These calculated values have been blurred a little, so none is exact

Crystal & Space group & System & Functional & Remark & Result \\
\hline
4H-CSi & P6$_{3}$mc & $\mathrm{C_{i}}$-$\mathrm{Ti_{Si}}$ & approximate HSE06 & - & pair binding energy (positive means attraction) for p-type limit, E$_{F}$ = E$_{v}$ 0.92 eV \\
HfO2 & Pca21 & N on O's site next to Si on Hf's site & approximate HSE06 & N_O–Si_Hf(+5) has rearranged away from the named sites; N_O–Si_Hf(+5) may not be converged; the host may rearrange around N_O(+5); N_O(+5) may not be converged & pair binding energy (positive means attraction) for ($\mathrm{N_{O}}$–$\mathrm{Si_{Hf}}$)$^{•••••}$ from $\mathrm{N_{O}}^{•••••}$ + $\mathrm{Si_{Hf}}^{×}$ 3.74 eV \\
β-Ga$_{2}$O$_{3}$ & C2/m & $\mathrm{Hf_{Ga}}$-$\mathrm{Ca_{Ga}}$ & approximate HSE06 & - & pair binding energy (positive means attraction) for neutral pair from neutral constituents 3.92 eV \\